# Approximate values from a learned model for real and hypothetical materials

ML-r²SCAN+rVV10 gives amorphous B0.548C0.315N0.137:H (27 at.% H, density 2.065 g/cm³) (remark: a learned potential made the glass) a formation energy of -0.04 eV/atom. ML-r²SCANh gives Al3CaGeO7 in No. 15 an electronic permittivity of 2.91. ML-r2SCAN gives Na3CaY13Se17 in P21/m a phonon-limited resistivity at 300 K of 47 μΩ cm. ML-r2SCAN predicts that intermetallic In3Zn2Ga in No. 123 has a bulk modulus of 53 GPa. ML-HSE06 predicts that the rhodium hafnium zirconium nitride RhHf7Zr8N32 in No. 121 has an estimated band gap of 0.39 eV. ML-r²SCAN+rVV10 gives the (131) facet of AcPb2IClF5 in No. 5 a surface energy of 0.47 J/m². ML-r²SCANh gives calcium tellurate in No. 60 a static dielectric constant of 8.7. ML-r²SCAN+D3 gives amorphous Te-Si (17 at.% Si, balance Te) (remark: a learned potential made the glass) a formation energy of 0.07 eV/atom. an ML model of the study of adsorption in HSE06 (starting from r²SCAN's structures) gives the (100) facet of intermetallic Hf4Co2In5 in No. 55 an adsorption energy of O by HSE06 of -2.46 eV. ML-r²SCAN with HSE06 band edges predicts that GdSi/O-terminated diamond (111) (remark: this method failed a lab check; 4f levels left out) has an electron barrier of 3.01 eV. ML-r2SCAN gives CsNpF8 in P4/nmm a shear modulus of 6.9 GPa. ML-r2SCAN predicts that the zinc indium aluminum oxide ZnInAlO4 in No. 63 has an estimated band gap of 2.15 eV. ML-HSE06 gives Al3CuPN5 in No. 20 an estimated band gap of 3.25 eV. ML-r2SCAN gives intermetallic Ca3Ru4Ga4 in No. 217 an estimated band gap of 0.00 eV. an ML model of a dielectric-dependent hybrid with spin–orbit coupling gives the β-Al0.25In0.5Ga1.25O3/β-Al0.75In0.5Ga0.75O3 interface, strained to β-Al1.25In0.25Ga0.5O3 (−201) (remark: this method failed a lab check) a hole barrier from the first layer into the second of 0.08 eV. ML-HSE06 gives Cs2Sr8Cd3Br24 in P21/c an estimated band gap of 4.42 eV. ML-HSE06 gives the (010) facet of Fe2MgSbO6 in No. 1 (from the bulk band edges) an ionization energy of 5.62 eV. ML-r2SCAN predicts that intermetallic Ir5CrGa2 in No. 66 has a plasma frequency of 3.07 eV. ML-r²SCAN+rVV10 predicts that Cs4InPCl12 in P4/mmm has an electron effective mass of 1.22 electron masses. ML-r²SCAN+rVV10 with HSE06 band edges predicts that V6Si5 (110)/SrTiO3 (100) (remark: this method failed a lab check) has an electron barrier of 0.29 eV. ML-r2SCAN predicts that the (101) facet of niobium gallium boride NbGa2B in No. 59 has a surface energy of 1.59 J/m². ML-r2SCAN predicts that the (010) facet of cobalt bismuth tungsten oxide Co2BiWO8 in No. 65 has a surface energy of 0.44 J/m². ML-HSE06 predicts that the (010) facet of Cu3Ga4U3Cs3Se15 in No. 9 (from the bulk band edges) has an ionization energy of 5.36 eV. ML-r²SCAN+rVV10 gives RhOSe in No. 12 a formation energy of -0.64 eV per atom. ML-r2SCAN gives the (021) facet of intermetallic MnAg3 in No. 65 a work function of 4.18 eV. ML-r2SCAN predicts that zinc metastannate in No. 14 has an estimated band gap of 1.94 eV. ML-r²SCAN+rVV10 on a learned potential's paths predicts that diffusion of interstitial aluminum in bismuth aluminum selenide BiAl2Se4 in No. 126 (ion charge: 2, path: the easiest) has a migration barrier of 0.84 eV. ML-r²SCAN+rVV10 with HSE06 band edges predicts that Fd-3m YNi2(111) on R3c BiFeO3(11-20) (remark: this method failed a lab check) has an electron barrier of 0.99 eV. ML-r2SCAN predicts that a neutral N vacancy in Hf3O3N2 in Cmcm (N-rich) has a formation energy of 5.22 eV. ML-r²SCAN+rVV10 with HSE06 band edges predicts that Fm-3m Rb2S(110) on F-43m SiGe(110), fit 2 has a valence offset (film less substrate) of -2.31 eV. ML-r²SCAN+rVV10 with HSE06 band edges gives monolayer SnS2 on Cu(111) (remark: this method failed a lab check) an electron barrier of 0.25 eV. ML-r2SCAN predicts that the radium titanium oxide Ra2TiO4 in No. 62 has an estimated band gap of 4.62 eV.